Estimated by a model fitted to DFT

crystal & method & remark & work of separation W$_{sep}$ [J m⁻²] \\
\hline
monoclinic BaBiO$_3$(10$\bar{1}$) on top of orthorhombic LaYO$_3$(100) & ML-estimated r2SCAN+rVV10 & - & 1.7 \\
Pm-3n Nb3Au(110) on R-3m CdCN2(01-12) & ML-estimated r2SCAN+rVV10 & this method failed a lab check: work of separation & 2.5 \\
orthorhombic CaAg(001) on top of δ-Ni$_2$Si(001) & ML-estimated r2SCAN+rVV10 & - & 2.4 \\
face-centered cubic Ag(111) on top of cubic Yb(111) & ML-estimated r2SCAN+rVV10 & - & 2.2 \\
AlB2-type YSi$_2$(10$\bar{1}$1) on top of orthorhombic Sr$_2$Sn(001) & ML-estimated r2SCAN+rVV10 & this method failed a lab check: work of separation & 1.1 \\
cubic ZrMo$_2$(111) on top of cubic TiIr$_3$(111) & ML-estimated r2SCAN+rVV10 & - & 5.9 \\
Pm-3m VRh3(100) on Fm-3m ThP(100) & ML-estimated r2SCAN+rVV10 & - & 3.3 \\
P-3m1 Ti2O(01-11) on P42/mnm Ti2N(111) & ML-estimated r2SCAN+rVV10 & - & 4.5 \\